| Crystal | Space group | Case | Theory | Remark | Ionization potential [eV] |
|---|---|---|---|---|---|
| LiGaGeSe4 | I-4 | (100) surface, from the bulk band edges | ML-r2SCAN+rVV10 | - | 6.57 |
| ScSbS3 | C2/m | (001) surface, from the bulk band edges | ML-r2SCAN+rVV10 | - | 5.87 |
| magnesium telluride MgTe | P3112 | (11-22)-oriented surface, from the bulk band edges | ML-r2SCAN+rVV10 | - | 5.88 |
| CaHfO3 | I4/mcm | (112) surface, from the bulk band edges | ML-HSE06 hybrid DFT | - | 6.98 |
| lead zirconium oxide PbZr3O7 | P21/m | (10-1)-oriented surface, from the bulk band edges | ML-r2SCAN meta-GGA | - | 5.60 |
| Tl2Sr3Br8 | C2/m | (31-2) surface, from the bulk band edges | ML-r2SCAN+rVV10 | - | 6.66 |
| Na2Se5 | P212121 | (011) surface, from the bulk band edges | ML-HSE06 hybrid DFT | - | 5.26 |
| erbium zinc oxide Er2ZnO4 | P42/ncm | (001)-oriented surface, from the bulk band edges | ML-r2SCAN+U | 4f levels left out | 5.69 |